# Surrogate-model predictions for real and hypothetical materials (not first-principles results)

Task: estimate the ML-r2SCAN result for a-Al2O3 with a Ti3Hf overlayer, with 4.5 interfacial O atoms per nm² (remark: a learned potential made the glass; this method failed a lab check).
Answer: effective work function (EWF) 3.7 eV

Q: What does ML-r2SCAN give for a-HfO2 with a crystalline Cu3Ni overlayer, with 4.5 interfacial O atoms per nm² (remark: a learned potential made the glass; this method failed a lab check)?
A: The effective work function (EWF) is 5.7 eV.

Task: estimate the ML-r2SCAN result for Zr3W on amorphous ZrO2 with 2 O/nm² between them (remark: a learned potential made the glass; this method failed a lab check).
Answer: effective work function (EWF) 3.6 eV

Task: estimate the ML-r2SCAN result for a-HfO2 with a Tc3Ir overlayer (remark: a learned potential made the glass; this method failed a lab check).
Answer: effective work function (EWF) 4.2 eV